Values estimated by a neural network for known or invented materials:

ML-r²SCAN+rVV10 predicts that Pna21 MgGeN2(100) on P-4m2 InGaSb2(100) [zincblende (110)] (remark: this method failed a lab check) has a work of separation of 1.03 J/m².
ML-r²SCAN+rVV10 gives a niobium-germanium(100)/strontium molybdate (001) junction (remark: this method failed a lab check) a work of separation of 1.76 J/m².